Estimated by a model fitted to DFT

We ran ML-estimated HSE on interstitial tungsten (W_i) diffusion in bixbyite In2O3 (charge state +1) and found that its migration barrier is 1.52 eV.
When interstitial lanthanum (La_i) diffusion in bixbyite O3Sc2 (charge state +3) is calculated with estimated r²SCAN, the migration barrier is 2.33 eV.
When Cu migration by the interstitial mechanism in SiO2 (P3221) (α-quartz, charge 0) is calculated with ML-predicted r²SCAN, the migration barrier is 0.14 eV.
We ran ML-predicted r²SCAN on interstitial vanadium diffusion in rutile O2Sn (charge state +2) and found that its migration barrier is 0.97 eV.
We ran ML-r²SCAN on vacancy-assisted diffusion of substitutional oxygen on carbon sites in diamond-cubic C (charge state +1) and found that its migration barrier is 6.27 eV.
We ran ML-r²SCAN on interstitial titanium (Ti_i) diffusion in zinc blende SeZn (charge state +2) and found that its migration barrier is 1.24 eV.
We ran estimated r²SCAN on vacancy-assisted diffusion of substitutional sulfur on fluorine sites in orthorhombic F3Y (charge state +2) and found that its migration barrier is 1.01 eV.
When interstitial bismuth (Bi_i) diffusion in garnet Al5O12Y3 (charge state +5) is calculated with ML-estimated r²SCAN, the migration barrier is 2.09 eV.
When vacancy-assisted diffusion of substitutional arsenic on oxygen sites in θ-Al2O3 (charge state +3) is calculated with surrogate r²SCAN, the migration barrier is 2.47 eV.
We ran ML-predicted r²SCAN on interstitial molybdenum (Mo_i) diffusion in zircon-type HfO4Si (charge state 0) and found that its migration barrier is 0.86 eV.
When interstitial barium (Ba_i) diffusion in monoclinic O2Zr (charge state +2) is calculated with ML-estimated r²SCAN, the migration barrier is 2.08 eV.
We ran ML-estimated HSE on interstitial selenium (Se_i) diffusion in rock salt MgO (charge state 0) and found that its migration barrier is 1.25 eV.
When interstitial boron (B_i) diffusion in wurtzite AlN (charge state +1) is calculated with ML-estimated r²SCAN, the migration barrier is 1.28 eV.
When Sc migration by the interstitial mechanism in LaAlO3 (R-3c) (rhombohedral, charge +3) is calculated with surrogate r²SCAN, the migration barrier is 1.73 eV.
We ran ML-predicted HSE on Cd migration by the interstitial mechanism in La2O3 (P-3m1) (hexagonal, charge 0) and found that its migration barrier is 0.7 eV.
When vacancy-assisted diffusion of substitutional iodine on tellurium sites in zinc blende TeZn (charge state +1) is calculated with surrogate r²SCAN, the migration barrier is 2.02 eV.
We ran estimated r²SCAN on interstitial molybdenum (Mo_i) diffusion in wurtzite BeO (charge state +3) and found that its migration barrier is 2.17 eV.
We ran ML-predicted r²SCAN on interstitial germanium (Ge_i) diffusion in β-N4Si3 (charge state -2) and found that its migration barrier is 0.37 eV.
We ran ML-estimated HSE on interstitial copper (Cu_i) diffusion in ordered ferroelectric HfO4Zr (charge state +2) and found that its migration barrier is 1.72 eV.
When interstitial argon (Ar_i) diffusion in rhombohedral LiO3Ta (charge state 0) is calculated with ML-r²SCAN, the migration barrier is 0.87 eV.
We ran ML-r²SCAN on interstitial palladium (Pd_i) diffusion in rutile GeO2 (charge state 0) and found that its migration barrier is 0.39 eV.
We ran ML-HSE on interstitial gallium (Ga_i) diffusion in fluorite-type CaF2 (charge state +1) and found that its migration barrier is 1.21 eV.
We ran ML-predicted HSE on interstitial niobium (Nb_i) diffusion in bixbyite O3Y2 (charge state +5) and found that its migration barrier is 2.07 eV.
We ran ML-estimated r²SCAN on vacancy-assisted diffusion of substitutional calcium on cadmium sites in zinc blende CdTe (charge state -2) and found that its migration barrier is 1.28 eV.